# Values estimated by a neural network for known or invented materials (not simulated directly)

Mg4Ta8Mo5Os2Au5 (P4/mmm)
functional: ML-DFT (PBEsol)
bulk modulus B: 175 GPa

MoCo₃Ni₃ (#194)
functional: ML-r2SCAN meta-GGA
bulk modulus B: 220 GPa

CdMnSe (#198)
functional: ML-r2SCAN meta-GGA
bulk modulus B: 53 GPa

Ca₂Ni₅Zn₅ (#47)
functional: ML-r2SCAN meta-GGA
bulk modulus B: 106 GPa

magnesium chromate (#82)
functional: ML-r2SCAN meta-GGA
bulk modulus B: 9 GPa

SrGe (Cmcm)
functional: ML-r2SCAN+rVV10
bulk modulus B: 44 GPa

Y3Zr6Ti5Si2TeO3 (P1)
functional: ML-r2SCAN meta-GGA
bulk modulus B: 121 GPa

SrGe₆N₈ (#44)
functional: ML-r2SCAN meta-GGA
bulk modulus B: 122 GPa

Lu2Hf2GeO6(BO3)2 (C2)
functional: ML-r2SCAN meta-GGA
bulk modulus B: 186 GPa

K₂Ba₂FeNb₃O₁₂ (#160)
functional: ML-r2SCAN+U
bulk modulus B: 154 GPa

Ca₄Ir₃C₅ (#12)
functional: ML-r2SCAN meta-GGA
bulk modulus B: 97 GPa

BaPd3P2 (C2/m)
functional: ML-r2SCAN+rVV10
bulk modulus B: 101 GPa

Al₂SiS (#115)
functional: ML-r2SCAN+rVV10
bulk modulus B: 73 GPa

Y₆Mg₃O₂N₂H₂S₆ (#2)
functional: ML-r2SCAN meta-GGA
bulk modulus B: 94 GPa

Ti₂Co₃Rh₃ (#47)
functional: ML-r2SCAN meta-GGA
bulk modulus B: 202 GPa

NaSr₂ (#129)
functional: ML-r2SCAN meta-GGA
bulk modulus B: 11 GPa